The following values are all machine-learning estimates of the named functional's results, rather than calculations or measurements. Some random noise has been added.

The ML-HSE06 value of the neutral-state binding energy for the C_Ge substitutional defect paired with a single Na atom replacing Si at nearest-neighbour distance in SiGe, ordered as zinc blende (the real alloy is random) is 1.40 eV.
With exchange and correlation described by ML-HSE06, the full dissociation energy (cost of separating the cluster into a vacancy and individual dopants, all neutral) for the vacancy-centred Te2BeV cluster in silicon is about 7.61 eV.
[ML-r2SCAN] The interfacial dopant segregation energy for a single Mo interstitial at the boundary between SiGe(001) and a film of MnSi (FeSi type) (remark: an idealized interface) is -2.3 eV.
With ML-r2SCAN, the relaxed separation work (lower of the values for leaving the impurity on the film or on the substrate) for Mg(0001)/MoB2(10-14) (rhombohedral MoB2 structure) with Cl at 0.92 monolayer coverage between film and substrate (remark: not checked against measurements) is about 0.39 J/m².
The ML-r2SCAN result for the solute segregation energy (energy with the dopant at its preferred interface site less that with it in the semiconductor) of Cl at an interstitial site sitting between the Ru film and the Si(110) surface (remark: an idealized interface) is -1.90 eV.
